Formula & Symmetry & Functional & Remark & Result \\
\hline
K3AgSe2 & R-3c & ML-HSEsol & - & electronic contribution to the dielectric constant 3.4 \\
TiSi$_2$(010) (Fddd) contact on hexagonal Si$_3$N$_4$(0001) & - & ML-r2SCAN+rVV10 with HSE06 band edges & this method failed a lab check & n-SBH 3.8 eV \\